Surrogate-model predictions

1. MoC(10-10) deposited on BaGeF6(11-20): ML-predicted r2SCAN+rVV10 (remark: this method failed a lab check: work of separation) work of separation 0.46 J/m²
2. GdVO4(110) deposited on Tl2O(0001): ML-predicted r2SCAN+rVV10 work of separation 0.31 J/m²
3. Cu(100) deposited on RbSmSe2(10-14): ML-predicted r2SCAN+rVV10 (remark: this method failed a lab check: work of separation) work of separation 1.02 J/m²
4. BaCl2(100) deposited on BaNiO3(11-20): ML-predicted r2SCAN+rVV10 work of separation 1.05 J/m²
5. Pbam Pb3O4(100) on P42/mnm RuIn3(101): ML-predicted r2SCAN+rVV10 work of separation 1.46 J/m²
6. BaAgP(11-20) deposited on InSb(111)A: ML-predicted r2SCAN+rVV10 work of separation 1.01 J/m²
7. TiSb2(112) deposited on TaSe3(001): ML-predicted r2SCAN+rVV10 work of separation 0.66 J/m²
8. Ga(100) deposited on BiTi8O7(010): ML-predicted r2SCAN+rVV10 work of separation 1.43 J/m²
9. Cu(100) deposited on Ta2N(10-10): ML-predicted r2SCAN+rVV10 work of separation 3.52 J/m²
10. AlB2(10-11) deposited on TaMoN(001): ML-predicted r2SCAN+rVV10 work of separation 1.49 J/m²
11. YPt2(100) deposited on Co2MnSi(110): ML-predicted r2SCAN+rVV10 work of separation 3.25 J/m²
12. Pm-3m TmAu(111) on P63/mmc BaAgP(0001): ML-predicted r2SCAN+rVV10 (remark: this method failed a lab check: work of separation) work of separation 1.38 J/m²